Surrogate-model predictions

quartz (SiO2) (space group P3221), Si-site Y complexed with a Fe interstitial defect by ML-predicted HSE06 hybrid DFT (remark: shallow levels aren't counted) => transition level above valence band (+2/+1) 0.24 eV